Estimates, from a fitted model

Columns: ML-estimated conduction-band effective mass [m₀]; ML-estimated bulk modulus B [gigapascals]; ML-estimated enthalpy of formation from the elements [eV/at.]; ML-estimated volume per atom [Å³]
CoGaMn3Se6 is 3.81 51 -0.69 21.9
KPb10S4I13 is 0.373 18.7 -0.66 35.8
SrGa3Fe2As5 is 0.90 63 -0.49 20.4
La3ErS6 (Pnnm, no. 58) is 0.67 73 -2.43 24.4
Rb4TeCl6 is 1.03 14.7 -1.72 32.6
MoBr4 (molybdenum tetrabromide) is 3.79 14.4 -0.68 28.6
ordered Ba1.2Ca0.8Si is 0.290 30.8 -0.47 33.8
Zr0.94Hf0.06Se2 is 0.53 36.0 -1.51 25.1